Estimated by a model fitted to DFT

ML-predicted r2SCAN+rVV10 gives the Ga(010)/Mo$_2$C(110) interface (remark: this method has passed no lab check, and failed one on pairs that react) a reversible work per unit area to separate the interface into two free surfaces of 3.4 J m-2.